Estimates, from a fitted model

For each compound: ML-estimated volume per atom [Å^3]; ML-estimated thermal conductivity [W/(m K)]; ML-estimated isotropic shear modulus [GPa]; ML-estimated formation energy [eV/atom]
COSCl 19.85, 1.86, 4.67, -0.43
CeTeSeO7 15.39, 1.80, 24.3, -1.8
K2SnS2 30.6, 1.13, 10.3, -1.1
Ca9Li3C3I9N8 23.1, 1.49, 14.9, -1.3
Cu3Br5As4HO16 15.88, 1.94, 14.6, -0.9
LuRb2Si4O10H 14.65, 1.57, 33.3, -3.0
VH4SeCl6 19.22, 1.10, 5.9, -0.8
Na5Ti0.01V1.99P3O15 12.58, 2.23, 26.8, -2.5
AlRb3Ge2S7 (C2/c) 27.7, 0.82, 10.7, -1.1
LaS0.5Se0.5Br 28.9, 1.00, 21.4, -2.4
PrYbS3 (Cmcm) 22.9, 1.36, 35.3, -2.3
Li3YSiO4 10.79, 3.23, 58, -2.9
Ba0.7La0.3FeO3 12.70, 2.81, 77, -2.4
Sr4CN3O 18.17, 1.94, 25.1, -1.4
Ga2La3N5 15.16, 3.50, 63, -1.2
GaRb6Sb3 40.9, 0.59, 6.9, -0.54
Te2H6C5SeS3 16.05, 1.83, 5.6, 0.15
HoSClO3 17.96, 2.56, 19.2, -2.4
GdSO4Br 16.76, 2.21, 24.4, -2.4
FeCaBaF7 14.11, 1.89, 27.3, -3.6
Au3Cu2Tl 16.83, 43.0, 28.3, -0.01
V2NaRbO6 15.88, 1.69, 16.8, -2.4
GeTeH9Ba3SF5 15.08, 1.18, 15.2, -1.6
TlNbK6N4 22.2, 1.45, 15.4, -0.38